Crystal, Functional, Remark, Electron Schottky barrier [eV]
Nb3Ga on GaAs(001), ML-r2SCAN with HSE06 band edges, this method failed a lab check, 0.61